Estimated by a model fitted to DFT

SiGe, ordered as zinc blende (the real alloy is random), interstitial O atom immediately neighbouring substitutional Sn on the Si site
functional: estimated HSE06
E_B (neutral): -0.04 eV

α-Al2O3, C on O's site next to Fe on Al's site
functional: ML-predicted HSE06
remark: shallow levels aren't counted
(+6/+5) level measured from the valence band maximum: 0.37 eV

HfZrO4 (space group Pc), complex of La at a site normally held by Zr and the Ba_Hf substitutional defect at nearest-neighbour separation, an ordered alloy
functional: ML-predicted HSE06
binding energy for all-neutral constituents: 0.46 eV

Si2N2O, Sc in interstitial configuration in the +1 charge state, orthorhombic
functional: ML-r2SCAN
hopping barrier for long-range diffusion: 0.73 eV

diamond-cubic Ge (space group Fd-3m), N on Ge's site next to interstitial Cl
functional: ML-HSE06
binding energy for all-neutral constituents: 2.17 eV

anatase TiO2, La on Ti's site next to Ni on Ti's site
functional: surrogate HSE06
pair binding energy for a Fermi level at mid-gap: 0.01 eV

diamond cubic Si, Ag on Si's site next to interstitial Co
functional: surrogate HSE06
binding energy associated with Ag_Si(-1) + Co_i(+1) → Ag_Si–Co_i(0): 1.1 eV

B1 MgO, Al_Mg substitution next to substitutional Sr on the Mg sublattice
functional: ML-predicted HSE06
binding energy of the complex formed via Al_Mg(+1) + Sr_Mg(0) → Al_Mg–Sr_Mg(+1): 0.06 eV

β-Si3N4, nearest-neighbor pair of phosphorus substituting for nitrogen and calcium replacing a silicon atom
functional: ML-estimated HSE06
remark: shallow levels aren't counted
transition level above valence band (+2/0): 1.54 eV

zinc-blende BAs, I at a site normally held by As and substitutional Li on the B site side by side
functional: estimated HSE06
remark: shallow levels aren't counted
+1/0 charge-state transition energy above the VBM: 0.16 eV

monoclinic HfO2, Se on O's site next to Ta on Hf's site
functional: surrogate HSE06
remark: shallow levels aren't counted
+7/+5 charge-state transition energy above the VBM: 0.54 eV

low quartz (SiO2), beryllium atom occupying a silicon site paired with a lithium atom at an interstitial site
functional: estimated HSE06
charge-neutral pair binding energy: 7.25 eV

2H-WSe2 (space group P63/mmc), La occupying one W site next to Ga at a site normally held by W
functional: ML-HSE06
remark: shallow levels aren't counted
transition level below conduction band (-2/-3): 0.19 eV

c-boron nitride, vanadium interstitial paired with a substitutional germanium impurity at the boron site
functional: ML-estimated HSE06
binding energy (positive if they attract) (Ge_B(+1) + vanadium_i(+2) → Ge_B–vanadium_i(+3)): -1.2 eV

SiC (space group P63mc), N(C) diffusing via V(C) [-3], 4H
functional: surrogate HSE06
long-range migration barrier: 4.06 eV

wurtzite GaN (space group P63mc), 1NN complex of a vacant N site with Hf substituting for Ga
functional: surrogate HSE06
binding energy (positive if they attract) (Hf_Ga(+1) + v_N(-1) → Hf_Ga–v_N(0)): 1.16 eV

monoclinic ZrO2 (space group P21/c), single Zr vacancy immediately neighbouring substitutional Ga on the O site
functional: ML-HSE06
energy gain upon Ga_O(+1) + v_Zr(-4) → Ga_O–v_Zr(-3): 3.46 eV

zinc-blende ZnTe, Zn-site Re with an adjacent Zn vacancy carrying total charge -2
functional: estimated r2SCAN
hopping barrier for long-range diffusion: 1.59 eV

rhombohedral LaAlO3 (space group R-3c), Hf_Al-Y_Al complex
functional: ML-estimated HSE06
binding energy (positive if they attract) (Hf_Al(+1) + Y_Al(0) → Hf_Al–Y_Al(+1)): 0.06 eV

zinc-blende InP, nearest-neighbour pair of C at a site normally held by P and the Fe interstitial
functional: ML-estimated HSE06
binding energy of the neutral pair: 1.62 eV

C (space group Fd-3m), O-on-C substitution paired with Zn on the C sublattice at nearest-neighbour distance
functional: ML-estimated HSE06
Fermi-level-dependent binding energy at the conduction band's bottom: 2.56 eV

2H-MoS2, complex of a vanadium interstitial and a Fe interstitial
functional: estimated HSE06
remark: shallow levels aren't counted
transition level above valence band (+3/+2): 0.41 eV

zinc-blende GaAs, Ga_As substitution next to substitutional Lu on the Ga sublattice
functional: ML-estimated HSE06
binding energy evaluated at the conduction band's bottom: -0.03 eV

zinc-blende GaP (space group F-43m), S on P's site next to interstitial Mn
functional: ML-predicted HSE06
binding energy with pair and constituents neutral: 0.61 eV

bixbyite In2O3 (space group Ia-3), sodium at an indium site next to interstitial lithium
functional: surrogate HSE06
remark: shallow levels aren't counted
ε(+1/0) referenced to the valence band edge: 0.5 eV

quartz-type GeO2, Mg on the Ge site beside an In atom occupying a Ge site
functional: ML-HSE06
complex binding energy for total charge +1: 1.8 eV

Cu2O (space group Pn-3m), interstitial Fe [+3], cuprite
functional: ML-r2SCAN
kinetic barrier to long-range diffusion: 0.58 eV

CaF2 (space group Fm-3m), interstitial S diffusion, fluorite-type, charge +2
functional: ML-predicted r2SCAN
migration barrier: 1.2 eV

hexagonal La2O3, Zn_La-V_La complex
functional: ML-HSE06
binding energy when E_F lies at the conduction band's bottom: -0.76 eV

wurtzite AlN, nearest-neighbour configuration of one Fe atom in place of a host Al atom and Fe at a site normally held by Al
functional: estimated HSE06
binding energy, neutral complex from neutral partners: 0.2 eV

wurtzite ZnO, Fe_Zn-Ta_Zn pair
functional: estimated HSE06
binding energy with pair and constituents neutral: 0.22 eV

fluorite CeO2, Sr-on-Ce substitution paired with the Ni_i defect at nearest-neighbour distance
functional: ML-predicted HSE06
remark: shallow levels aren't counted
0/-1 level, VBM-referenced: 2.39 eV